According to ML-r²SCAN+rVV10 with HSE06 band edges, a TaN(10-11) (P-6m2) contact to hexagonal MoSe2(0001) (remark: this method failed a lab check) has an Ec − EF at the interface of 0.49 eV.
At the ML-r²SCAN level, the (110) surface of Mn2NiRh4Sn (space group Pmmn) shows a work function φ of 4.43 eV.
At the ML-r²SCAN with HSE06 band edges level, a CaGe/SiGe(110) Schottky contact (remark: this method failed a lab check) shows an Ec − EF at the interface of 0.75 eV.
According to ML-r²SCAN, the (01-12) facet of LaMn2N3 (lanthanum manganese nitride) (space group No. 164) has a surface energy γ of 0.76 J m⁻².
At the ML-r²SCAN+rVV10 with HSE06 band edges level, interstitial H in As2Te2Se (space group I222) (remark: further charges may be stable) shows a (+/0) defect level above the top of the valence band of 0.75 eV.
At the ML-r²SCAN level, AgScO2 (silver scandium oxide) (space group No. 141) shows a bulk modulus K of 141 GPa.
According to ML-r²SCAN, the a-SiO2–Ru3Sc interface (remark: a learned potential made the glass; this method failed a lab check) has a WF_eff of 3.81 eV.
According to ML-r²SCAN, Sr4CaAl3CoNi5 (space group I4/mcm) has a ΔHf of -0.20 eV atom⁻¹.
According to ML-r²SCAN, BaPtAu4 (space group P63/mmc) has a bulk modulus K of 108 GPa.
According to ML-r²SCAN+rVV10, amorphous Si68W25Zn7 oxide (remark: a learned potential made the glass) has a density of 3.41 g/cm3.
According to ML-r²SCAN with HSE06 band edges, Sr(i) in Sr2NbN3 (strontium niobium nitride) (space group No. 15) (remark: further charges may be stable) has a (+/0) defect level above the top of the valence band of 2.61 eV.
At the ML-r²SCAN level, Ga3Ru on amorphous HfO2 with 2 O/nm² between them (remark: a learned potential made the glass) shows a rigid work of separation of 1.92 J m⁻².